These calculated values have been blurred a little, so none is exact.

The predicted p-type barrier height for Pt2Si on Si(111), with segregated Ga (remark: this method failed its lab check), using approximate r2SCAN with HSE06 band edges, is about 0.31 eV.
The entry for a magnesium–nitrogen defect pair (Mg_Hf–N_O) in ordered Hf₀.₅Zr₀.₅O₂ (Pc, an ordered alloy) records the approximate r2SCAN meta-GGA (2+/3+) CTL above the VBM as 0.03 eV.
When a bilayer with SnS₂ on top of GaS is treated with approximate r2SCAN+rVV10 with HSE06 band edges, the conduction band offset of the top layer with respect to the bottom layer is -1.97 eV.
Evaluating the binding energy of the complex for La_Hf⁰ + Ta_Hf⁺ ⇌ (La_Hf-Ta_Hf)⁺ (positive if bound) for a lanthanum–tantalum defect pair (La_Hf–Ta_Hf) in polar orthorhombic hafnia (Pca2₁) with approximate HSE06 hybrid DFT gives about 0.37 eV.
Approximate HSE06 hybrid DFT predicts the binding energy of the complex for B_Ga⁰ + B_Ga⁺ ⇌ (B_Ga-B_Ga)⁺ (positive if bound) for a boron–boron defect pair (B_Ga–B_Ga) in wurtzite gallium(III) nitride (P6₃mc) to be about 0.86 eV.
If approximate HSE06 hybrid DFT is used for Hf on In's site next to a vacancy of O in bixbyite In2O3 (Ia-3), the resulting binding energy of the complex for neutral pair from neutral constituents (positive if bound) is -0.56 eV.
Note on As for Ge in the film (site 7, with 8 Ti and 1 Si as neighbours) at a contact of amorphous Ti0.62(Si,Ge)0.38 on Si0.5Ge0.5, sample 1: dopant segregation energy referenced to the bulk with approximate HSE06 (VASP, unrelaxed, k points: 2) is -1.62 eV.
System: B in place of Ga or In at the interface of In0.25Ga0.75As on GaAs(001) (1.56×10¹⁴ per cm²); functional: approximate HSE06 hybrid DFT; interfacial segregation energy relative to bulk GaAs: about -0.07 eV.
For reference, the approximate HSE06 hybrid DFT conduction band offset of In₀.₅Al₀.₅As with respect to In₀.₅Ga₀.₅As for the In₀.₅Al₀.₅As-on-In₀.₅Ga₀.₅As(001) heterointerface is 0.68 eV.
The entry for F migration by the interstitial mechanism in CdTe (F-43m, zinc-blende, charge -1) records the approximate r2SCAN meta-GGA 3D migration barrier as about 0.91 eV.
For the valence band offset of the film with respect to the substrate for the cubic ScN(100)/monoclinic HfSe₃(001) heterojunction, the approximate r2SCAN+rVV10 with HSE06 band edges value is about -0.2 eV.
Method: approximate HSE06 hybrid DFT; property: (3-/-) CTL below the CBM; structure: a germanium–hydrogen defect pair (Ge_Si–Hᵢ) in β-silicon nitride (remark: some electrons of Ge_Si–H_i(-3) may be the host's own); value: 0.09 eV.
The entry for a lanthanum–scandium defect pair (La_Hf–Sc_Hf) in ordered Hf₀.₅Zr₀.₅O₂ (Pc, an ordered alloy) (remark: the host may rearrange around La_Hf–Sc_Hf(0)) records the approximate HSE06 hybrid DFT (2-/0) CTL above the VBM as about 1.72 eV.
The value we adopt for the approximate r2SCAN meta-GGA ΔE_seg per defect of a 2-fold supercell of the copper Σ3(111) grain boundary containing interstitial carbon at position 3 is about -0.22 eV.
